Task: estimate the ML-r²SCAN result for RuAsSb in Pmn21.
Answer: hole mass 0.70 m_e

Q: What does ML-r²SCAN give for Ti2AgGdO6 in Pmc21?
A: The hole mass is 6.3 m_e.

Q: What does ML-r²SCAN+U give for Ti4LiSi3O11 in P21?
A: The hole mass is 13.5 m_e.

Task: estimate the ML-r²SCAN result for Zn3SiNi3C14Se12N16 in R-3c.
Answer: hole mass 4.6 m_e

Q: What does ML-r²SCAN+rVV10 give for C8H3Br3N2O2 in P-1?
A: The hole mass is 4.4 m_e.

Task: estimate the ML-r²SCAN+rVV10 result for C16H4N2Te2F6 in P-1.
Answer: hole mass 2.86 m_e

Q: What does ML-r²SCAN+rVV10 give for Ga2AgAu2I9 in P2/c?
A: The hole mass is 1.63 m_e.

Q: What does ML-r²SCAN+U+rVV10 give for Ba2FeTaO6 in Fm-3m?
A: The hole mass is 1.53 m_e.

Task: estimate the ML-r²SCAN result for K4CdNp3O12 in P21.
Answer: hole mass 39 m_e

Q: What does ML-r²SCAN+rVV10 give for C10H11Cl4GaN2 in C2?
A: The hole mass is 7.5 m_e.

Q: What does ML-r²SCAN give for Na2RbPOS3 in Cm?
A: The hole mass is 2.67 m_e.

Q: What does ML-r²SCAN+rVV10 give for OsRbH2Cl8 in Pm?
A: The hole mass is 6.0 m_e.

Q: What does ML-r²SCAN+U give for ordered LiSn0.5Ge0.5O2 in Pmn21?
A: The hole mass is 1.63 m_e.

Task: estimate the ML-r²SCAN result for RhAlLa2O6 in P21/m.
Answer: hole mass 3.14 m_e

Q: What does ML-r²SCAN+rVV10 give for Cd3Mn2Rb5S5Br5 in R3?
A: The hole mass is 7.8 m_e.

Q: What does ML-r²SCAN+rVV10 give for C3H4KN3O4 in C2/m?
A: The hole mass is 11.0 m_e.

Q: What does ML-r²SCAN+rVV10 give for Au2HgSe2 in C2/m?
A: The hole mass is 0.64 m_e.

Task: estimate the ML-r²SCAN+U result for Rb2UI5Se in P-1.
Answer: hole mass 2.64 m_e

Q: What does ML-r²SCAN give for CuBaF5 in Immm?
A: The hole mass is 2.80 m_e.

Task: estimate the ML-r²SCAN+rVV10 result for PuS5W in P21/m.
Answer: hole mass 1.93 m_e

Q: What does ML-r²SCAN give for Ca2Pt3O8 in C2/m?
A: The hole mass is 3.22 m_e.

Task: estimate the ML-r²SCAN result for K6OSe2 in Cmce.
Answer: hole mass 8.8 m_e

Task: estimate the ML-r²SCAN result for IrMg2H5 in P-421c.
Answer: hole mass 1.14 m_e

Task: estimate the ML-r²SCAN result for CdH2P2O7 in C2/c.
Answer: hole mass 5.6 m_e

Q: What does ML-r²SCAN+rVV10 give for BiSr18As6P3N12 in P1?
A: The hole mass is 2.03 m_e.

Q: What does ML-r²SCAN+rVV10 give for C7H7ClCuSbO2 in P21/c?
A: The hole mass is 8.0 m_e.

Q: What does ML-r²SCAN give for NpNd4NaCl9O2 in P21/m?
A: The hole mass is 7.9 m_e.

Q: What does ML-r²SCAN+rVV10 give for HgLaRbS3 in Cmcm?
A: The hole mass is 1.65 m_e.

Task: estimate the ML-r²SCAN+U result for Al15Cu9O32 in C2.
Answer: hole mass 9.1 m_e

Task: estimate the ML-r²SCAN result for La12I8Br4O9 in P1.
Answer: hole mass 5.8 m_e

Task: estimate the ML-r²SCAN+rVV10 result for C23H14N2 in Cm.
Answer: hole mass 5.8 m_e

Q: What does ML-r²SCAN give for ordered Ge3Cl0.5Br0.5O4 in Fm-3m?
A: The hole mass is 2.36 m_e.